Approximate values: calculated results with some random noise added.

The approximate r2SCAN+rVV10 with HSE06 band edges value of the ΦBp for a TiB2 (10-12)/AlSb (110) stack (remark: this method failed a lab check: a barrier's change between two metals on one substrate) is 0.06 eV.
System: the SiGe (110)/Nb3Se4 interface (remark: this method failed its lab check); functional: approximate r2SCAN with HSE06 band edges; ΦBn: about 0.2 eV.
In approximate r2SCAN+rVV10 with HSE06 band edges, the valence-band offset (RbLaO2 minus SiGe) associated with RbLaO2 (10-14) on SiGe (110) is -1.9 eV.
Going by approximate HSE06, the E(-/3-) - E_VBM for the complex formed by a substitutional C impurity at the O site and a F interstitial in alpha-quartz silica (P3_221, #154) (remark: C_O–F_i(-3) can rearrange into a lower defect; C_O–F_i(-3) may not be converged; C_O–F_i can rearrange into a lower defect) should be 6.1 eV.
Within approximate r2SCAN (VASP, relaxed), the segregation energy ΔE_seg vs. bulk for a substitutional antimony impurity at the a-Ni0.50(Si,Ge)0.50-on-Si0.5Ge0.5 contact (sample 1, atomic plane 2, Si site 2, first shell of 2 Ge and 2 Si) comes to -0.6 eV.
The predicted valence-band offset (BiTeBr minus WS2) for a WS2/BiTeBr heterobilayer (remark: this method failed a lab check: barrier for holes), using approximate r2SCAN+rVV10 with HSE06 band edges, is -1.67 eV.
At the approximate r²SCAN level, the Em along [0 0 1] for Ti interstitial migration in ZrSiO4 (zirconium silicate) (I4_1/amd, #141, zircon-type, net charge +4) (remark: In r2SCAN a form with the displaced host atom further from the guest, or the host further rearranged, lies up to 0.6 eV below the lowest compact form) is about 0.3 eV.
